Machine-learning estimates, not calculations

1. anatase TiO2, vacant oxygen site paired with an extra, interstitial iron atom: estimated HSE06 (remark: shallow levels aren't counted) thermodynamic charge transition level (+2/+1) from the valence band 3.61 eV